Estimates, from a fitted model

# ML-estimated thermal conductivity k [W/(m K)]; ML-estimated Debye temperature Θ_D [K]; ML-estimated hardness H [gigapascals]
KGd(TeO4)2, 2.78 319 4.45
K0.05Tl8.95BiTe6, 0.447 116 0.99
Ag3As, 20.9 195 1.52
Nd2SiCl2, 1.93 234 2.50
Y3Al5Se12, 1.58 267 3.29
orthorhombic Na8GeS6 (Pna21, #33), 1.46 303 1.52
IrRb3, 11.2 78.3 0.426
K9CeTe6, 0.93 158 0.67